Machine-learning estimates, not calculations

formula & functional & remark & work of separation [J/m²] \\
\hline
tetragonal YSi2(001)/orthorhombic PtGe2(110) junction & ML-r2SCAN+rVV10 & - & 1.72 \\
cubic YPd3(111)/tetragonal AlInAs2(100) [zincblende (110)] junction & ML-r2SCAN+rVV10 & this method failed a lab check: work of separation & 1.91 \\
cubic C(100)/tetragonal AgGaS2(101) junction & ML-r2SCAN+rVV10 & - & 2.4 \\
Al(001) on MoB2(01−12) (rhombohedral MoB2 structure) & ML-r2SCAN+rVV10 & this method has passed no lab check, and failed one on pairs that react & 3.28 \\
cubic SrZrO3(110)/cubic Ge(110) junction & ML-r2SCAN+rVV10 & - & 1.31 \\
Pm-3m TbHg(100) on Fd-3m C(110) & ML-r2SCAN+rVV10 & this method failed a lab check: work of separation & 4.39 \\
hexagonal WC(10-10)/tetragonal ThCl4(001) junction & ML-r2SCAN+rVV10 & this method failed a lab check: work of separation & 0.39 \\
tetragonal WSi2(001)/orthorhombic BaBr2(101) junction & ML-r2SCAN+rVV10 & this method failed a lab check: work of separation & 0.48 \\
orthorhombic TlI(010)/orthorhombic AlGaN2(010) [wurtzite (10-10)] junction & ML-r2SCAN+rVV10 & - & 0.81 \\
R-3 Mo3Te4(10-11) on Fm-3m Al(100) & ML-r2SCAN+rVV10 & - & 0.88 \\
aluminium diboride-type MgB2(10−11) covered by AgMg(110) & ML-r2SCAN+rVV10 & this method has passed no lab check, and failed one on pairs that react & 1.81 \\
orthorhombic V6Si5(110)/orthorhombic Li2PdO2(001) junction & ML-r2SCAN+rVV10 & this method failed a lab check: work of separation & 1.18 \\